Surrogate-model predictions

Within surrogate HSE06, a nearest-neighbor pair of Sn in place of one Y atom and Hf on the Y site in C-type Y2O3 (remark: shallow levels aren't counted) is found to have a transition level above valence band (0/-1) of 5.08 eV.
W on Ti's site next to a vacancy of Ti in rutile TiO2 in P42/mnm was studied in ML-estimated HSE06, where its binding energy, neutral complex from neutral partners equals 3.58 eV.
Within ML-estimated HSE06, La on Sn's site next to W on Sn's site in litharge-type SnO is found to have a binding energy (positive if they attract) (between neutral defects) of 0.94 eV.
Within surrogate HSE06, a complex of carbon in place of one oxygen atom and tungsten substituting for hafnium in monoclinic HfO2 is found to have a binding energy at E_F = the conduction band's bottom of -0.35 eV.
A Li atom occupying a La site paired with Mo replacing a La atom in A-La2O3 was studied in ML-HSE06, where its binding energy (positive if they attract) (Li_La(-2) + Mo_La(+3) → Li_La–Mo_La(+1)) equals 1.19 eV.
Al substituting for B paired with Zr at a site normally held by B at nearest-neighbour distance in cubic BAs in F-43m was studied in ML-HSE06, where its binding energy (positive if they attract) (Fermi level at mid-gap) equals -0.04 eV.
Within estimated HSE06, the Ca_Ga-W_Ga pair in wurtzite GaN (remark: shallow levels aren't counted) is found to have a ε(+1/0) above the valence band maximum of 2.38 eV.
Within ML-estimated HSE06, the As_Ga-V_As pair in zinc-blende GaAs (remark: shallow levels aren't counted) is found to have a +1/0 ionization level above the VBM of 0.9 eV.